{"compound": "tetragonal SnRa2O4", "space_group": "No. 139", "system": "radium self-interstitial, in the growth environment that most promotes this defect", "method": "ML-r²SCAN with HSE06 band edges", "remark": "further charges may be stable", "E_form (EF at midgap) [eV]": 4.27}
{"compound": "cubic AgSc", "space_group": "No. 221", "method": "ML-r2SCAN", "elastic shear modulus [GPa]": 34.6}